A fitted model's guesses.

Crystal	Method	Result
Na(110) on Ga2O3(01−12) (corundum structure)	ML-r2SCAN+rVV10 with HSE06 band edges	Φ_Bn 0.48 eV
cubic perovskite gadolinium orthoaluminate	ML-r2SCAN	ε_inf 4.42